Q: What does ML-r2SCAN+U give for Ho2Co(SO4)2(MoO3)2 (P-1) (at 300 K)?
A: The isotopically pure lattice thermal conductivity is 2.14 W/(m K).